A fitted model's guesses for possibly hypothetical materials

non-crystalline Ga0.86Ba0.14O1.43 was studied in ML-r2SCAN with HSE06's shift (remark: a learned potential made the glass; this method failed a lab check), where its predicted Tauc optical gap equals 3.58 eV.
amorphous Y47P27B26 oxide was studied in ML-r2SCAN with HSE06's shift (remark: a learned potential made the glass; this method failed a lab check), where its predicted Tauc optical gap equals 6.59 eV.
amorphous Ge29Sn12Te47S12 was studied in ML-r2SCAN with HSE06's shift (remark: a learned potential made the glass; this method failed a lab check), where its predicted Tauc optical gap equals 0.44 eV.
Within ML-r2SCAN with HSE06's shift, amorphous Mo83Pb17 oxide (remark: a learned potential made the glass; this method failed a lab check) is found to have a predicted Tauc optical gap of 3.91 eV.
Within ML-r2SCAN with HSE06's shift, non-crystalline Na0.5Al0.27Mg0.13Si0.1O0.985 (remark: a learned potential made the glass; this method failed a lab check) is found to have a predicted Tauc optical gap of 4.51 eV.
Within ML-r2SCAN with HSE06's shift, non-crystalline La0.51Al0.49O1.5 (remark: a learned potential made the glass; this method failed a lab check) is found to have a predicted Tauc optical gap of 5.62 eV.
amorphous SiLaOx (Si:La = 79:21) was studied in ML-r2SCAN with HSE06's shift (remark: a learned potential made the glass; this method failed a lab check), where its predicted Tauc optical gap equals 6.58 eV.
non-crystalline Si0.66B0.16Mg0.1Al0.08O1.78 was studied in ML-r2SCAN with HSE06's shift (remark: a learned potential made the glass; this method failed a lab check), where its predicted Tauc optical gap equals 7.15 eV.
Within ML-r2SCAN with HSE06's shift, amorphous Fe41Ga24W21La14 oxide (remark: a learned potential made the glass; this method failed a lab check) is found to have a predicted Tauc optical gap of 4.07 eV.
Within ML-r2SCAN with HSE06's shift, non-crystalline Si0.45B0.33Zr0.12Ge0.1O1.835 (remark: a learned potential made the glass; this method failed a lab check) is found to have a predicted Tauc optical gap of 6.15 eV.
Within ML-r2SCAN with HSE06's shift, non-crystalline S7Sb58Se17Ta18 (remark: a learned potential made the glass; this method failed a lab check) is found to have a predicted Tauc optical gap of 0.77 eV.
non-crystalline B0.61W0.29Y0.1O1.935 was studied in ML-r2SCAN with HSE06's shift (remark: a learned potential made the glass; this method failed a lab check), where its predicted Tauc optical gap equals 4.51 eV.
Within ML-r2SCAN with HSE06's shift, non-crystalline Si0.47Al0.46Ta0.07O1.805 (remark: a learned potential made the glass; this method failed a lab check) is found to have a predicted Tauc optical gap of 5.74 eV.
non-crystalline Ca0.63B0.22Ge0.15OxNy (N/(N+O) = 0.48) was studied in ML-r2SCAN with HSE06's shift (remark: a learned potential made the glass; this method failed a lab check), where its predicted Tauc optical gap equals 3.64 eV.
non-crystalline Hf0.91Ti0.09O2 was studied in ML-r2SCAN with HSE06's shift (remark: a learned potential made the glass; this method failed a lab check), where its predicted Tauc optical gap equals 4.45 eV.
non-crystalline Ta0.92La0.08O2.42 was studied in ML-r2SCAN with HSE06's shift (remark: a learned potential made the glass; this method failed a lab check), where its predicted Tauc optical gap equals 4.69 eV.
Within ML-r2SCAN with HSE06's shift, amorphous Si60Zr40 oxide (remark: a learned potential made the glass; this method failed a lab check) is found to have a predicted Tauc optical gap of 5.72 eV.
amorphous Mg14As8Se53Te25 was studied in ML-r2SCAN with HSE06's shift (remark: a learned potential made the glass; this method failed a lab check), where its predicted Tauc optical gap equals 1.13 eV.
Within ML-r2SCAN with HSE06's shift, non-crystalline Zn0.53Mg0.23W0.16Sn0.08O1.4 (remark: a learned potential made the glass; this method failed a lab check) is found to have a predicted Tauc optical gap of 3.63 eV.
amorphous Hf70Si25Al5 oxide was studied in ML-r2SCAN with HSE06's shift (remark: a learned potential made the glass; this method failed a lab check), where its predicted Tauc optical gap equals 5.72 eV.
Within ML-r2SCAN with HSE06's shift, a-As18Sn12Zn70 (remark: a learned potential made the glass; this method failed a lab check) is found to have a predicted Tauc optical gap of 1.17 eV.
amorphous Si75Bi18Sr7 oxide was studied in ML-r2SCAN with HSE06's shift (remark: a learned potential made the glass; this method failed a lab check), where its predicted Tauc optical gap equals 4.90 eV.
Within ML-r2SCAN with HSE06's shift, non-crystalline Ga0.67La0.19B0.14OxNy (N/(N+O) = 0.38) (remark: a learned potential made the glass; this method failed a lab check) is found to have a predicted Tauc optical gap of 3.46 eV.
Within ML-r2SCAN with HSE06's shift, non-crystalline Al0.79Hf0.13B0.08O1.565 (remark: a learned potential made the glass; this method failed a lab check) is found to have a predicted Tauc optical gap of 6.00 eV.
Within ML-r2SCAN with HSE06's shift, amorphous Cu91Hf9 oxide (remark: a learned potential made the glass; this method failed a lab check) is found to have a predicted Tauc optical gap of 3.32 eV.
non-crystalline Te0.79La0.12Ti0.09O1.94 was studied in ML-r2SCAN with HSE06's shift (remark: a learned potential made the glass; this method failed a lab check), where its predicted Tauc optical gap equals 3.63 eV.
non-crystalline Se32Si11Te57 was studied in ML-r2SCAN with HSE06's shift (remark: a learned potential made the glass; this method failed a lab check), where its predicted Tauc optical gap equals 0.76 eV.
Within ML-r2SCAN with HSE06's shift, non-crystalline Zn0.5Sn0.38W0.12O1.62 (remark: a learned potential made the glass; this method failed a lab check) is found to have a predicted Tauc optical gap of 3.05 eV.
Within ML-r2SCAN with HSE06's shift, non-crystalline Si0.88W0.12OxNy (N/(N+O) = 0.56) (remark: a learned potential made the glass; this method failed a lab check) is found to have a predicted Tauc optical gap of 3.71 eV.
Within ML-r2SCAN with HSE06's shift, non-crystalline Al0.42Ta0.36Zr0.22O1.97 (remark: a learned potential made the glass; this method failed a lab check) is found to have a predicted Tauc optical gap of 4.94 eV.
Within ML-r2SCAN with HSE06's shift, non-crystalline As37In30Se33 (remark: a learned potential made the glass; this method failed a lab check) is found to have a predicted Tauc optical gap of 0.84 eV.
amorphous S68W17Si15 oxide was studied in ML-r2SCAN with HSE06's shift (remark: a learned potential made the glass; this method failed a lab check), where its predicted Tauc optical gap equals 4.34 eV.